Estimated by a model fitted to DFT

Crystal, Symmetry, Case, Method, Remark, Result
zinc-blende CdTe, -, Hf at a site normally held by Cd as a nearest neighbour of the Sn-on-Cd substitution, ML-predicted HSE06, -, neutral complex dissociation energy 0.31 eV
zinc-blende ZnSe, -, single Hf atom replacing Zn and one Cl atom in place of a host Se atom side by side, surrogate HSE06, -, binding energy evaluated at mid-gap -0.85 eV
monoclinic HfO2, -, Na at a site normally held by Hf in the first coordination shell of the Sr-on-Hf substitution, ML-predicted HSE06, -, charge-conserving binding energy for Na_Hf(-1) + Sr_Hf(0) → Na_Hf–Sr_Hf(-1) 1.51 eV
β-Ga2O3, -, Ga_i-Ga_i complex, estimated HSE06, shallow levels aren't counted, E_C − ε(+2/0) 0.16 eV
4H-SiC, -, Sb at a site normally held by Si and a vacancy on the C sublattice side by side, ML-HSE06, shallow levels aren't counted, transition level above valence band (0/-1) 2.27 eV
monoclinic ZrO2, -, complex of B on the Zr site and a Nb_Zr substitution, surrogate HSE06, -, binding energy evaluated at mid-gap 0.49 eV
"Hf0.5Zr0.5O2 in hafnia's polar orthorhombic form, with Hf and Zr in alternate (001) planes", -, 1NN complex of one W atom in place of a host Zr atom with substitutional P on the O site, estimated HSE06, -, binding energy for P_O(+5) + W_Zr(+2) → P_O–W_Zr(+7) -0.75 eV
wurtzite AlN, -, Fe_Al-Hf_Al pair, ML-estimated HSE06, shallow levels aren't counted, 0/-1 transition level relative to the CBM (downward) 0.49 eV
diamond cubic Si, Fd-3m, one Ni atom in an interstitial position as a nearest neighbour of the Pd-on-Si substitution, estimated HSE06, -, binding energy when E_F lies at mid-gap 0.5 eV
zinc-blende GaAs, -, lutetium replacing a gallium atom paired with a vacant gallium site, ML-predicted HSE06, shallow levels aren't counted, transition level for -2/-3 relative to the VBM 0.73 eV
cubic Y2O3, Ia-3, N interstitial beside a H atom at an interstitial site, estimated HSE06, -, binding energy (positive if they attract) (H_i(+1) + N_i(-2) → H_i–N_i(-1)) 1.53 eV
HfSiO4, I41/amd, nearest-neighbour configuration of P substituting for O and Sb substituting for Si, ML-estimated HSE06, -, binding energy (positive if they attract) (P_O(+1) + Sb_Si(+1) → P_O–Sb_Si(+2)) 0.55 eV
α-Al2O3, -, substitutional Hf on the Al sublattice next to W at an Al site, ML-estimated HSE06, -, neutral complex dissociation energy 1.75 eV
tetragonal SrTiO3, I4/mcm, single Ga atom replacing Ti immediately neighbouring one Al atom in place of a host Ti atom, ML-estimated HSE06, -, binding energy (positive if they attract) (Al_Ti(0) + Ga_Ti(+1) → Al_Ti–Ga_Ti(+1)) 0.64 eV
LiTaO3, R3c, "Ni migration by the interstitial mechanism, rhombohedral, charge +1", surrogate r2SCAN, -, activation energy for migration 1.16 eV
TiC, Fm-3m, "Ni_C–V_C complex, rock-salt", ML-r2SCAN, -, kinetic barrier to long-range diffusion 4.15 eV